Learned estimates of DFT results for possibly hypothetical materials (not first-principles results).

With ML-HSE06 + spin-orbit coupling, we obtain for Ga0.125Al0.875As/AlSb0.1875As0.8125 on a (110) GaAs substrate (remark: this method failed a lab check) a ΔE_c (AlAs0.8125Sb0.1875 relative to Al0.875Ga0.125As) of -0.19 eV.

With ML-HSE06 + spin-orbit coupling, we obtain for GaSb0.4375As0.5625/In0.125Al0.25Ga0.625As on a (001) InP substrate (remark: this method failed a lab check) a ΔE_c (In0.125Al0.25Ga0.625As relative to GaAs0.5625Sb0.4375) of -0.04 eV.

Calculations on Mg0.25Cd0.75Te/Mg0.75Cd0.25Te on a (001) MgTe substrate with ML-HSE06 + spin-orbit coupling (remark: this method failed a lab check) yield a ΔE_c (Cd0.25Mg0.75Te relative to Cd0.75Mg0.25Te) of 0.48 eV.

Calculations on Al0.5In0.5As/Al0.375In0.625As on a (001) GaSb substrate with ML-HSE06 + spin-orbit coupling (remark: this method failed a lab check) yield a ΔE_c (In0.625Al0.375As relative to In0.5Al0.5As) of -0.15 eV.

With ML-HSE06 + spin-orbit coupling, we obtain for Si0.75Ge0.21875Sn0.03125/Si on a (001) Si0.65625Ge0.34375 substrate (remark: this method failed a lab check) a ΔE_c (Si relative to Si0.75Ge0.21875Sn0.03125) of -0.24 eV.

Calculations on Al0.375In0.625As/GaSb0.6875As0.3125 on a (001) In0.375Al0.625As substrate with ML-HSE06 + spin-orbit coupling (remark: this method failed a lab check) yield a ΔE_c (GaAs0.3125Sb0.6875 relative to In0.625Al0.375As) of 0.29 eV.

Calculations on Ga0.625Al0.375As/In0.3125Ga0.6875As0.875P0.125 on a (001) InP substrate with ML-HSE06 + spin-orbit coupling (remark: this method failed a lab check) yield a ΔE_c (In0.3125Ga0.6875As0.875P0.125 relative to Al0.375Ga0.625As) of -0.47 eV.

Calculations on Al0.1875Ga0.8125As0.25Sb0.75/In0.4375Ga0.5625As0.4375P0.5625 on a (110) ZnSe substrate with ML-HSE06 + spin-orbit coupling (remark: this method failed a lab check) yield a ΔE_c (In0.4375Ga0.5625As0.4375P0.5625 relative to Al0.1875Ga0.8125As0.25Sb0.75) of -0.03 eV.

With ML-HSE06 + spin-orbit coupling, we obtain for In0.25Ga0.75As/InAs0.125P0.875 on In0.125Al0.875As(001) (remark: this method failed a lab check) a ΔE_c (InAs0.125P0.875 relative to In0.25Ga0.75As) of 0.08 eV.

With ML-HSE06 + spin-orbit coupling, we obtain for GaP/Al0.9375Ga0.0625As on In0.375Al0.625As(001) (remark: this method failed a lab check) a ΔE_c (Al0.9375Ga0.0625As relative to GaP) of 0.24 eV.

With ML-HSE06 + spin-orbit coupling, we obtain for Al0.6875Ga0.3125P0.625Sb0.375/GaAs on a (001) GaAs substrate (remark: this method failed a lab check) a ΔE_c (GaAs relative to Al0.6875Ga0.3125P0.625Sb0.375) of -0.10 eV.

With ML-HSE06 + spin-orbit coupling, we obtain for In0.125Al0.375Ga0.5N/In0.0625Al0.0625Ga0.875N on a (0001) AlN substrate (remark: this method failed a lab check) a ΔE_c (In0.0625Al0.0625Ga0.875N relative to In0.125Al0.375Ga0.5N) of -0.12 eV.

Calculations on InP0.5As0.5/GaSb0.9375As0.0625 on a (001) InP substrate with ML-HSE06 + spin-orbit coupling (remark: this method failed a lab check) yield a ΔE_c (GaAs0.0625Sb0.9375 relative to InAs0.5P0.5) of 0.75 eV.

Calculations on Hg0.125Zn0.875S0.25Te0.75/Al0.0625Ga0.9375As0.0625Sb0.9375 on a (001) GaSb substrate with ML-HSE06 + spin-orbit coupling (remark: this method failed a lab check) yield a ΔE_c (Al0.0625Ga0.9375As0.0625Sb0.9375 relative to Hg0.125Zn0.875S0.25Te0.75) of -0.08 eV.

Calculations on Ga0.6875Al0.3125Sb/AlSb0.25As0.75 on a (001) InAs0.6875P0.3125 substrate with ML-HSE06 + spin-orbit coupling (remark: this method failed a lab check) yield a ΔE_c (AlAs0.75Sb0.25 relative to Al0.3125Ga0.6875Sb) of -0.37 eV.

With ML-HSE06 + spin-orbit coupling, we obtain for ZnSe/AlAs0.1875P0.625Sb0.1875 on a (001) ZnSe substrate (remark: this method failed a lab check) a ΔE_c (AlAs0.1875P0.625Sb0.1875 relative to ZnSe) of -0.09 eV.

With ML-HSE06 + spin-orbit coupling, we obtain for Ga0.5625In0.4375As/GaSb on a (001) InAs0.625P0.375 substrate (remark: this method failed a lab check) a ΔE_c (GaSb relative to In0.4375Ga0.5625As) of 0.87 eV.

Calculations on Al0.6875Ga0.3125As0.1875P0.8125/Al0.875In0.125P on a (110) InP substrate with ML-HSE06 + spin-orbit coupling (remark: this method failed a lab check) yield a ΔE_c (In0.125Al0.875P relative to Al0.6875Ga0.3125As0.1875P0.8125) of 0.00 eV.

With ML-HSE06 + spin-orbit coupling, we obtain for Ge/Si0.875Ge0.125 on Si0.75Ge0.25(001) (remark: this method failed a lab check) a ΔE_c (Si0.875Ge0.125 relative to Ge) of -0.45 eV.

With ML-HSE06 + spin-orbit coupling, we obtain for In0.0625Al0.9375As0.0625P0.9375/In0.375Ga0.625As0.5625P0.4375 on AlAs0.75Sb0.25(001) (remark: this method failed a lab check) a ΔE_c (In0.375Ga0.625As0.5625P0.4375 relative to In0.0625Al0.9375As0.0625P0.9375) of 0.04 eV.

Calculations on Ge0.46875Sn0.53125/Si on a (110) Si substrate with ML-HSE06 + spin-orbit coupling (remark: this method failed a lab check) yield a ΔE_c (Si relative to Sn0.53125Ge0.46875) of 0.26 eV.

Calculations on Al0.5Ga0.5As0.6875P0.3125/AlSb0.375P0.625 on a (110) In0.25Ga0.75As substrate with ML-HSE06 + spin-orbit coupling (remark: this method failed a lab check) yield a ΔE_c (AlP0.625Sb0.375 relative to Al0.5Ga0.5As0.6875P0.3125) of -0.13 eV.

With ML-HSE06 + spin-orbit coupling, we obtain for Cd0.9375Hg0.0625S/Al0.25Ga0.75As0.625Sb0.375 on a (001) AlP0.3125Sb0.6875 substrate (remark: this method failed a lab check) a ΔE_c (Al0.25Ga0.75As0.625Sb0.375 relative to Hg0.0625Cd0.9375S) of 0.58 eV.

With ML-HSE06 + spin-orbit coupling, we obtain for MgS0.5625Se0.1875Te0.25/Mg0.0625Zn0.9375Se on a (110) Ge substrate (remark: this method failed a lab check) a ΔE_c (Zn0.9375Mg0.0625Se relative to MgS0.5625Se0.1875Te0.25) of -0.42 eV.